MgNbAu2 (space group P4/mmm) by ML-r2SCAN => λ at the reflectance dip 529 nm